Machine-learning estimates, not calculations

monoclinic HfO2, Cu on Hf's site next to Se on O's site by ML-predicted HSE06 (remark: shallow levels aren't counted) => transition level above valence band (+1/-1) 2.22 eV
beta-Ga2O3, B_Ga-Cl_i complex by ML-predicted HSE06 (remark: shallow levels aren't counted) => 0/-1 thermodynamic level (from VBM) 3.74 eV
wurtzite GaN, Hf_Ga substitutional defect paired with a single Sb atom replacing Ga at nearest-neighbour distance by ML-HSE06 (remark: shallow levels aren't counted) => ε(+2/+1) − E_V 2.96 eV
silicon, Co at an interstitial site immediately neighbouring the Co_i defect by estimated HSE06 (remark: shallow levels aren't counted) => location of ε(+1/0) above the valence band edge 0.77 eV